Estimates, from a fitted model

# ML-estimated point of fusion [kelvin]; ML-estimated bulk modulus [GPa]; ML-estimated average volume per atom [Å³]; ML-estimated energy of formation [eV/atom]; ML-estimated Debye temperature [kelvins]
LaNi is 1100, 53, 23, -0.27, 170
BeAs2 is 1300, 71, 19.0, -0.25, 417
Fe5Pd3 (I4/mcm) is 1500, 153, 13.5, -0.09, 331
Ti2MoSe6 is 1400, 44.1, 21, -0.98, 221
Pr6Al2BrO3 is 1700, 80, 23, -2.01, 280
Al2Fe3Ag2 is 1200, 117, 14.2, -0.04, 314
CuBi(AsSe3)2 is 770, 33.3, 25, -0.19, 175
AlAgGeS4 is 1100, 41.9, 22, -0.73, 270
SmO6 is 700, 32.9, 14.7, -1.15, 267
Li2O3B is 1200, 54, 9.2, -2.51, 614
LaGa6Ni0.1Pd0.9 is 1100, 86, 19.0, -0.54, 266
VCl5 is 320, 9.5, 26, -1.08, 169
PbAg(ZrS3)2 is 1300, 53, 22, -1.22, 236
Rb2ZnI4 is 710, 10.2, 44, -1.34, 103
EuMg4ZnSn3 is 1100, 43.5, 25, -0.41, 273
K2RuBr6 is 720, 15.5, 30, -1.16, 130
Cd0.8Sr0.2F2 is 1300, 90, 13.5, -2.79, 320
O3Fe is 440, 15.6, 14.0, -0.80, 261
Si15Ag is 1200, 88, 18.7, 0.00, 515
Na2Sn(AsS3)2 is 750, 24.2, 24, -0.62, 223
GdGe4Zn is 1000, 74, 19.9, -0.37, 287
HfBr4 is 680, 11.7, 33, -1.58, 118
Ba2Y12Mg2O22 is 2300, 138, 14.1, -3.73, 485
GdO6 is 700, 32.0, 14.4, -1.17, 263
CrH2 is 970, 100, 6.8, -0.05, 637
Rb3InSe3 is 1000, 17.3, 36, -1.24, 143
La3Rh is 1000, 38.8, 31, -0.47, 139
Co3Pb2F10 is 1100, 70, 13.5, -2.37, 309
NbO4 is 710, 32.1, 14.8, -1.84, 303
Nb7Mo3B8 is 2800, 274, 11.7, -0.71, 684
TlCl3 is 440, 12.9, 29, -0.82, 123
SrGaFe is 1100, 42.4, 24, -0.19, 221